Machine-learning estimates, not calculations

P63/mmc BaAgSb(0001) on P42/ncm AuI(001) by ML-r2SCAN+rVV10 -> work of separation 0.54 J/m²
I4/mmm NbGa3(001) on Cmcm ZrSi2(010) by ML-r2SCAN+rVV10 -> work of separation 4.23 J/m²
film of Pb (110) on InSe (0001) (P63/mmc) by ML-r2SCAN+rVV10 (remark: this method failed a lab check: work of separation) -> work of separation 0.35 J/m²
Fd-3m LaRh2(110) on Im-3m Li(110) by ML-r2SCAN+rVV10 -> work of separation 2.07 J/m²